triclinic C15H18N4 in P-1, #2 was studied in ML-r2SCAN, quasi-harmonic to first order, where its mean linear thermal expansion coefficient at 300 K from r2SCAN equals 24.1 ppm/K.